A fitted model's guesses for possibly hypothetical materials:

Compound & Symmetry & Case & Method & Remark & Result \\
\hline
(100)-oriented LaSrAsO surface & P4/nmm, #129 & from the bulk band edges & ML-DFT-HSE06 & - & ionization potential 3.26 eV \\
WP$_2$ in contact with InP (001) & - & - & ML-r2SCAN with HSE06 band edges & this method failed a lab check & electron barrier 0.38 eV \\
LaAcBe$_2$O$_5$ & Cc, #9 & nitrogen-on-oxygen substitution, at the allowed chemical potentials that minimize its formation energy & ML-r2SCAN with HSE06 band edges & further charges may be stable & formation energy with Fermi level in mid gap 1.18 eV \\
Hf$_3$Te$_2$ (001) on hexagonal MoS$_2$ (0001) & - & - & ML-r2SCAN+rVV10 with HSE06 band edges & this method failed a lab check & electron barrier 0.37 eV \\
silver-germanium-sulfur glass (6 at.% Ag, 22 at.% Ge and 72 at.% S) & - & - & ML-DFT-r2SCAN & a learned potential made the glass & static dielectric constant 7.49 \\
Sc$_8$Au$_2$C$_3$N$_3$ & P$\bar{3}$m1, #164 & - & ML-DFT-r2SCAN & - & plasma frequency 2.49 eV \\
BaTeO$_4$ & I4$_1$/a, #88 & niobium-on-tellurium substitution & ML-r2SCAN with HSE06 band edges & further charges may be stable & transition level above valence band (0/-1) 1.97 eV \\
RbCdCl$_3$ & Pnma, #62 & selenium-on-chlorine substitution & ML-DFT-HSE06 & further charges may be stable & transition level above valence band (0/-1) 2.17 eV \\
Al (001) on top of SiO$_2$ (110) (rutile type) & - & - & ML-r2SCAN+rVV10 with HSE06 band edges & - & electron barrier 3.14 eV \\
germanium-antimony-selenium glass (6 at.% Ge, 22 at.% Sb and 72 at.% Se) & - & - & ML-r2SCAN+rVV10 & a learned potential made the glass & density 4.82 g/cm³ \\
Cu (001) on top of rutile-type MgF$_2$ (100) & - & - & ML-r2SCAN+rVV10 with HSE06 band edges & - & electron barrier 2.56 eV \\
(001)-oriented ZrCd$_2$ surface & I4/mmm, #139 & - & ML-DFT-PBEsol & - & work function 3.79 eV \\
germanium-tellurium-sulfur glass (11 at.% Ge, 14 at.% Te and 75 at.% S) & - & - & ML-r2SCAN+rVV10 & a learned potential made the glass & Young's modulus 12.5 GPa \\
KCuAgF$_4$ & Pm, #6 & - & ML-DFT-r2SCAN & - & hole mass 4.6 m_e \\
K$_3$Zr(SO$_4$)F$_5$·H$_2$O & P2$_1$/c, #14 & - & ML-DFT-r2SCAN & - & formation energy -2.64 eV per atom \\
TiCrSb$_2$ & P$\bar{3}$m1, #164 & - & ML-DFT-r2SCAN & - & predicted band gap 0.00 eV \\
BaV$_2$O$_6$ & C2/m, #12 & Va$_\text{O}$ migration, ion charge: -2, path: the easiest & ML-HSE06 on a learned potential's paths & - & migration barrier 0.27 eV \\
LiF (100)/ZnSnAs$_2$ (100) junction & - & - & ML-r2SCAN+rVV10 & this method failed a lab check & work of separation 0.21 J/m² \\
Zn$_2$TeS$_4$ & Fdd2, #43 & - & ML-DFT-r2SCAN & - & formation energy -0.45 eV per atom \\
bilayer CuC6V6H4O2 & - & - & ML-r2SCAN+rVV10 & this method failed a lab check & work of separation 0.422 J/m² \\
Pt(001) on ZnO(11−20) (wurtzite structure) & - & - & ML-r2SCAN+rVV10 with HSE06 band edges & - & electron barrier 0.57 eV \\
4H-SiC with an a-SmTaO$_4$ overlayer & - & - & ML-r2SCAN with hybrid band edges & a learned potential made the glass; this method failed a lab check; 4f levels left out & electron barrier 0.28 eV \\
a-HfO$_2$ covered by crystalline TaWC$_2$, with 4.5 O/nm² at the interface & - & - & ML-DFT-r2SCAN & a learned potential made the glass & unrelaxed work of separation 2.96 J/m² \\
ZrRu (110) on Te (10$\bar{1}$0) & - & - & ML-r2SCAN+rVV10 with HSE06 band edges & this method failed a lab check & electron barrier 0.33 eV \\
(110)-oriented Ba2TiMoO6 surface & Fm-3m & - & ML-DFT-r2SCAN & - & surface energy 1.30 J/m² \\
(10$\bar{1}$2)-oriented AlNb$_2$N$_3$ surface & P6$_3$/mmc, #194 & - & ML-DFT-r2SCAN & - & work function 4.04 eV \\
(103)-oriented BaNi$_2$InSn surface & P4/nmm, #129 & - & ML-DFT-r2SCAN & - & surface energy 0.78 J/m² \\
Na3RbO2 & Pnma & - & ML-DFT-HSE06 & - & electronic permittivity 2.83 \\
CoSn$_2$ (100) on rhombohedral MoS$_2$ (0001) & - & - & ML-r2SCAN+rVV10 with HSE06 band edges & this method failed a lab check & electron barrier 0.47 eV \\
GaAl2 & Pnma & - & ML-DFT-r2SCAN & - & predicted band gap 0.00 eV \\
SiN$_3$ & P6$_3$mc, #186 & - & ML-DFT-r2SCAN & without LO-TO splitting & highest zone-center phonon frequency 1904 cm⁻¹ \\
CaPbF$_6$ & Pmna, #53 & - & ML-r2SCAN+U & without LO-TO splitting & highest zone-center phonon frequency 549 cm⁻¹ \\